Formula & Space group & System & Theory & Remark & Result \\
\hline
monolayer α-In2Se3 (octahedral In down) on Sb(0001) & - & - & ML-r2SCAN+rVV10 & - & unrelaxed W$_{sep}$ 0.29 J/m2 \\
B$_4$N & Cm, monoclinic & substitutional O on the N site (ON), in the growth environment that most promotes this defect & ML-r2SCAN with HSE06 band edges & further charges may be stable & formation energy ΔE$_f$ with the Fermi level at the center of the bandgap 1.07 eV \\
FeCuSe$_4$ & P2/m, monoclinic & - & ML-DFT-r2SCAN & - & ħω_p 2.89 eV \\
1L-PtTe$_2$ supported on Au(111) & - & - & ML-r2SCAN+rVV10 & - & unrelaxed W$_{sep}$ 0.94 J/m2 \\
Cd$_2$MgSe$_2$S & Cmc2$_1$, orthorhombic & substitutional N on the Se site (NSe) & ML-r2SCAN+rVV10 with HSE06 band edges & further charges may be stable & (0/1-) level relative to the valence band maximum 0.58 eV \\
MoVC & P3m1, trigonal & (11$\bar{2}$0) surface & ML-DFT-r2SCAN & - & surface energy σ 3.08 J/m2 \\
BaCa2Ag6 & I213 & - & ML-DFT-r2SCAN & - & estimated energy band gap 0.00 eV \\
Mg$_3$Hf/amorphous Al$_2$O$_3$ interface & - & - & ML-DFT-r2SCAN & a learned potential made the glass; this method failed a lab check & effective work function (EWF) 3.38 eV \\